Wherever a method is named below, the value is a machine-learned estimate of what it would give, not a calculation or measurement. Some random noise has been added.

For the segregation energy (dopant energy at the best interface site minus that inside the semiconductor) for As on the Si sublattice at the alpha-FeSi2/Si(001) interface (remark: an idealized interface), the ML-predicted r2SCAN meta-GGA value is -0.7 eV.
At the ML-predicted r2SCAN meta-GGA level, the interfacial segregation energy for an extra Li atom between lattice sites located at the SiGe(001)/Ti (hcp) boundary (remark: an idealized interface) is about -0.9 eV.
The short answer is that the ML-predicted r2SCAN meta-GGA segregation energy (dopant energy at the best interface site minus that inside the semiconductor) for substitutional Bi on the Si site at the junction of Lu3Si5 and Si(111) (remark: an idealized interface) is about -1.0 eV.
In the ML-predicted r2SCAN meta-GGA description of one F atom in an interstitial position at an interface site in the NbSi2/SiGe(110) stack (remark: an idealized interface), the best-site segregation energy is -1.0 eV.
Going by ML-predicted r2SCAN meta-GGA, the minimum segregation energy (interface minus semiconductor interior, at the most favourable site) for the Mo/SiGe(001) heterointerface hosting one Pd atom in an interstitial position (remark: an idealized interface) should be -1.7 eV.
Property: bulk-to-interface transfer energy (dopant energy at the best interface site minus that in the semiconductor); system: the Sn_Si substitutional defect at the buried interface of Be (hcp)-covered Si(110) (remark: an idealized interface); ML-predicted r2SCAN meta-GGA value: -0.4 eV.
Using ML-predicted r2SCAN meta-GGA, we find that the best-site segregation energy for Al occupying one Ge site at an interface site in the ZrSi2/Ge(001) stack (remark: an idealized interface) is about -0.6 eV.
The ML-predicted r2SCAN meta-GGA value of the interface segregation energy (referenced to the dopant inside the semiconductor, negative if the best interface site attracts it) for Mo at an interstitial site at the boundary between Si(001) and a film of a-Al2Ti2O7 (remark: an idealized interface; a learned potential made the glass) is -0.2 eV.
As for Zr at an interstitial site at the K (bcc)/SiGe(110) interface (remark: an idealized interface), the segregation energy (dopant energy at the best interface site minus that inside the semiconductor) with ML-predicted r2SCAN meta-GGA comes out at -1.92 eV.
Result for one Bi atom in place of a host Si atom at the a-Al0.6Hf0.4O1.7/SiGe(001) interface (remark: an idealized interface; a learned potential made the glass), ML-predicted r2SCAN meta-GGA level, segregation energy (best interface site versus semiconductor bulk, negative values favour pile-up): -0.6 eV.
Estimated interfacial dopant segregation energy for the C-on-Si substitution in the interfacial region of V3Si/SiGe(110) (remark: an idealized interface) (ML-predicted r2SCAN meta-GGA): -0.2 eV.
For one As atom in place of a host Si atom at the interface of Si(110) with an overlayer of PdSn4 (remark: an idealized interface), ML-predicted r2SCAN meta-GGA gives the segregation energy per atom (most stable interface position minus a position inside the semiconductor) as about -1.0 eV.
Entry for substitutional Ge at the Zn/Si(110) interface (remark: an idealized interface): ML-predicted r2SCAN meta-GGA best-site segregation energy (interface minus semiconductor interior) = about -0.3 eV.
ML-predicted r2SCAN meta-GGA energy of segregation (dopant at the optimal interface site minus dopant in the semiconductor) for interstitial S at the interface of Nb3Pt (relaxed from COD 1538015) on Si(110) (remark: an idealized interface): -1.8 eV.
Entry for the Zr5Ge3 (Mn5Si3 type)/Si(110) heterointerface hosting Zn on the Si sublattice (remark: an idealized interface): ML-predicted r2SCAN meta-GGA segregation energy per atom (most stable interface position minus a position inside the semiconductor) = -1.77 eV.
